Estimated by a model fitted to DFT

Within ML-r2SCAN+rVV10, Im-3m Nb(110) on Fm-3m LiBr(110) (remark: this method failed a lab check: work of separation) is found to have a separation work of 0.8 J m-2.
Ce(111) on MoO3(100) (molybdite structure) was studied in ML-r2SCAN+rVV10 (remark: this method failed a lab check: a work of adhesion's change between two substrates), where its ideal work of separation (W_sep) equals 4.8 J m-2.
Within ML-r2SCAN+rVV10, CuGaSe₂(110) grown on ZrGeTe₄(010) is found to have a separation work of 0.3 J m-2.
Within ML-r2SCAN+rVV10, Ba₃P₂O₈(0001) grown on LiBr(110) is found to have a separation work of 0.3 J m-2.
Pm-3m SmRh(100) on P63/mmc Ho(10-10) was studied in ML-r2SCAN+rVV10, where its separation work equals 4 J m-2.
I-42d ZnCN2(110) on F-43m ZnSe(110) was studied in ML-r2SCAN+rVV10, where its separation work equals 0.4 J m-2.
FePt(100) grown on BaPd(111) was studied in ML-r2SCAN+rVV10, where its separation work equals 2.4 J m-2.
Within ML-r2SCAN+rVV10, Li(100) grown on LuIr₂(110) is found to have a separation work of 2.8 J m-2.
NaMgF₃(010) grown on InPO₄(011) was studied in ML-r2SCAN+rVV10, where its separation work equals 1.1 J m-2.
Within ML-r2SCAN+rVV10, the Y₂Si₂O₇(111) (thortveitite structure)–Pd(111) interface (remark: this method failed a lab check: a work of adhesion's change between two substrates) is found to have an ideal work of separation (W_sep) of 0.9 J m-2.
Within ML-r2SCAN+rVV10, Na₂O(111) grown on SrZnF₄(112) is found to have a separation work of 0.6 J m-2.
Within ML-r2SCAN+rVV10, NbB(010) grown on MgSb₂O₆(100) (remark: this method failed a lab check: work of separation) is found to have a separation work of 4 J m-2.
Within ML-r2SCAN+rVV10, Hf(0001) grown on 4H SiC(0001)A (remark: this method failed a lab check: work of separation) is found to have a separation work of 5.8 J m-2.
Within ML-r2SCAN+rVV10, Re(0001) on Al-ended Ti2AlC(0001) (211 MAX structure) (remark: this method has passed no lab check, and failed one on pairs that react) is found to have an ideal work of separation (W_sep) of 4.2 J m-2.
Mg(0001) grown on ZrIr₃(100) was studied in ML-r2SCAN+rVV10, where its separation work equals 4.1 J m-2.
Within ML-r2SCAN+rVV10, Pm-3m FeNi3(111) on P4/nmm ZrS(001) is found to have a separation work of 1.9 J m-2.
cubic CdSe(110) grown on Cu₂SiSe₃(010) was studied in ML-r2SCAN+rVV10, where its separation work equals 0.4 J m-2.
Within ML-r2SCAN+rVV10, Pb(111) grown on SnF₃(111) (remark: this method failed a lab check: work of separation) is found to have a separation work of 0.3 J m-2.
FePd(001) grown on Si(100) was studied in ML-r2SCAN+rVV10 (remark: this method failed a lab check: work of separation), where its separation work equals 4.6 J m-2.
Within ML-r2SCAN+rVV10, Ta₂C(01-11) grown on CoGe₂(110) is found to have a separation work of 3.6 J m-2.
YGa₂(11-20) grown on Cs₂SnCl₆(111) was studied in ML-r2SCAN+rVV10 (remark: this method failed a lab check: work of separation), where its separation work equals 1.1 J m-2.
CaAg(001) grown on ThN(100) was studied in ML-r2SCAN+rVV10, where its separation work equals 1.3 J m-2.
Within ML-r2SCAN+rVV10, Cu₆Sn₅(001) grown on Ir(111) is found to have a separation work of 3.3 J m-2.
BaHfN₂(001) grown on GaSb(100) was studied in ML-r2SCAN+rVV10, where its separation work equals 1.3 J m-2.